{"compound": "SmCuP", "space_group": "#186", "method": "ML-DFT-r2SCAN", "remark": "4f levels left out", "estimated electronic band gap [eV]": 0.00}
{"compound": "NbCoB2 (210)", "space_group": "#62", "method": "ML-RPBE", "energy of hydrogen adsorption with the revised Perdew–Burke–Ernzerhof (RPBE) functional [eV]": -0.66}
{"compound": "Co(0001) on Si2N2O(010) (sinoite structure)", "method": "ML-r²SCAN+rVV10 with HSE06 band edges", "Schottky barrier Φn [eV]": 4.12}
{"compound": "La4Y2Ga3O9F9 (100)", "space_group": "#4", "method": "ML-r²SCAN+rVV10", "ionization energy [eV]": 6.36}
{"compound": "MgS(100) deposited on CuGaSe2(101), coincidence cell 2", "method": "ML-r²SCAN+rVV10 with HSE06 band edges", "valence band lineup (film measured from the substrate) [eV]": -1.17}
{"compound": "Ge/Hg0.125Zn0.6875Cd0.1875S heterojunction grown on Si0.375Ge0.625(001)", "method": "ML-HSE06 + SOC", "remark": "this method failed a lab check", "valence band lineup (first layer measured from the second layer) [eV]": 1.86}
{"compound": "Mg(NO3)2", "space_group": "#148", "method": "ML-DFT-r2SCAN", "effective mass of a hole (m*h) [m0]": 7.2}
{"compound": "ZnCO3", "space_group": "P3121", "method": "ML-DFT-r2SCAN", "electron effective mass [m0]": 0.66}
{"compound": "Ga3Hf on amorphous ZrO2", "method": "ML-DFT-r2SCAN", "remark": "a learned potential made the glass", "unrelaxed interfacial separation energy per unit area [J/m2]": 1.28}
{"compound": "melt-quenched amorphous Si0.57La0.43O0.892N0.595", "method": "ML-DFT-r2SCAN", "remark": "a learned potential made the glass", "formation energy per atom [eV per atom]": -2.51}
{"compound": "amorphous SiO2/HfO2 with an oxide layer of 75% Pa and 25% Mg", "method": "ML-DFT-r2SCAN", "remark": "a learned potential made the glass; this method failed a lab check; the HfO2 is largely crystalline", "threshold voltage shift ΔVth [V]": -0.195}
{"compound": "Ba3CaPd", "space_group": "#221", "method": "ML-DFT-r2SCAN", "ΔEf [eV per atom]": -0.25}
{"compound": "Ba5Pd2Pt6Au3", "space_group": "#51", "method": "ML-DFT-r2SCAN", "estimated electronic band gap [eV]": 0.00}
{"compound": "YAgTe2", "space_group": "#10", "method": "ML-r²SCAN+rVV10", "average lattice thermal conductivity κL at room temperature without isotope scattering (Boltzmann transport equation, r2SCAN) [W m-1 K-1]": 1.00}
{"compound": "Ba2CaSb2 (001)", "space_group": "#72", "method": "ML-r²SCAN+rVV10", "specific surface energy [J/m2]": 0.56}
{"compound": "Rb2LiAuCl6", "space_group": "#38", "system": "neutral V_Li, Li-rich", "method": "ML-r²SCAN+rVV10", "defect formation enthalpy ΔHf [eV]": 5.02}